Machine-learning estimates, not calculations

{"compound": "alpha-Al2O3", "space_group": "R-3c", "system": "Sn on Al's site next to Zr on Al's site", "method": "ML-HSE06", "remark": "shallow levels aren't counted", "location of ε(+2/0) above the valence band edge [eV]": 4.81}
{"compound": "w-AlN", "system": "one As atom in place of a host N atom as a nearest neighbour of the Ca-on-Al substitution", "method": "ML-predicted HSE06", "remark": "shallow levels aren't counted", "+5/+4 level relative to the VBM [eV]": 0.04}